# Learned estimates of DFT results for real and hypothetical materials (not simulated directly)

1. Sn2YO3Cl (space group No. 129): ML-r2SCAN+rVV10 modulus of elasticity in shear 31.9 GPa
2. Al5TaTi2 (space group No. 139): ML-DFT (r2SCAN) modulus of elasticity in shear 88 GPa
3. Cr2GeS2O2 (space group No. 10): ML-DFT (r2SCAN) modulus of elasticity in shear 36.4 GPa
4. Ga7N5 (space group No. 12): ML-DFT (r2SCAN) modulus of elasticity in shear 67 GPa